None of the values below was calculated or measured; each is a machine-learned estimate of what the named method would yield. Some random noise has been added.

With the ML-estimated r²SCAN functional, the segregation energy (final minus initial energy as the dopant leaves the semiconductor interior for the best interface site) for Sb on the Si sublattice at the plane of contact between a-Sc0.6La0.4O1.5 and Si (001) (remark: an idealized interface; a learned potential made the glass) works out to -0.5 eV.
Entry for the Ge_Si substitutional defect located at the Si (110)/Y (hcp) boundary (remark: an idealized interface): ML-estimated r²SCAN interfacial segregation energy (energy at the preferred interface site, taking the semiconductor interior as zero) = -0.18 eV.
ML-estimated r²SCAN predicts the interface segregation energy (lowest-energy interface site minus semiconductor bulk site) for ScGe on Si (110) with Be substituting for Si at the interface (remark: an idealized interface) to be -2.0 eV.
For one Ru atom in an interstitial position at the Si (110) face beneath a layer of WGe2 (remark: an idealized interface), we find the ML-estimated r²SCAN dopant segregation energy (best interface site relative to the semiconductor interior, negative if the interface is preferred) to be -2.0 eV.
With the ML-estimated r²SCAN functional, the energy of segregation (dopant at the optimal interface site minus dopant in the semiconductor) for a single Sc interstitial at the boundary between Si (001) and a film of Y5Ge3 (remark: an idealized interface) works out to about -1.7 eV.
Density functional theory with ML-estimated r²SCAN puts the bulk-to-interface transfer energy (dopant energy at the best interface site minus that in the semiconductor) for the C_i defect at the interface that Si (001) forms with YGa6 (relaxed from COD 1523759) (remark: an idealized interface) at -2.9 eV.
What does ML-estimated r²SCAN give for the interface segregation energy of Se on a host lattice site at the interface that Si (110) forms with In (remark: an idealized interface)? about -2.12 eV.
Based on ML-estimated r²SCAN, the dopant segregation energy (best interface site relative to the semiconductor interior, negative if the interface is preferred) for Ru at an interstitial site located at the Ge (111)/Li (bcc) boundary (remark: an idealized interface) is estimated at -1.5 eV.
The segregation energy (final minus initial energy as the dopant leaves the semiconductor interior for the best interface site) that ML-estimated r²SCAN assigns to the Zn/Si (111) heterointerface hosting substitutional Bi on the Si site (remark: an idealized interface) is -1.67 eV.
We consider interstitial Ta placed at the RhGa-on-Si (001) interface (remark: an idealized interface), for which the ML-estimated r²SCAN bulk-to-interface transfer energy (dopant energy at the best interface site minus that in the semiconductor) is -1.8 eV.
